Values estimated by a neural network for real and hypothetical materials (not simulated directly).

Calculations on La$_5$SnSb$_4$ (space group I4/m, tetragonal) with ML-r2SCAN+rVV10 yield an imaginary dielectric function ε$_2$ (interband only) at 1.25 eV of 11.0.
Calculations on SrPt$_6$Ag$_6$ (space group Immm, orthorhombic) with ML-r2SCAN meta-GGA yield an imaginary dielectric function ε$_2$ (interband only) at 1.25 eV of 26.9.
With ML-r2SCAN meta-GGA, we obtain for FeCo$_4$PtB$_2$ (space group I4/mcm, tetragonal) an imaginary dielectric function ε$_2$ (interband only) at 1.25 eV of 35.8.
Calculations on CuHSe (space group P-1) with ML-r2SCAN+rVV10 yield an imaginary dielectric function ε$_2$ (interband only) at 1.25 eV of 3.07.
Calculations on Ra3Bi2LaO9 (space group P-3m1) with ML-r2SCAN meta-GGA yield an imaginary dielectric function ε$_2$ (interband only) at 1.25 eV of 0.315.
With ML-r2SCAN+rVV10, we obtain for Y3BiN2 (space group P-3m1) an imaginary dielectric function ε$_2$ (interband only) at 1.25 eV of 17.6.
Calculations on LaRh$_2$Al$_3$ (space group C2/m, monoclinic) with ML-r2SCAN meta-GGA yield an imaginary dielectric function ε$_2$ (interband only) at 1.25 eV of 32.5.
Calculations on LaYAlB$_{10}$ (space group Pbam, orthorhombic) with ML-r2SCAN meta-GGA yield an imaginary dielectric function ε$_2$ (interband only) at 1.25 eV of 11.4.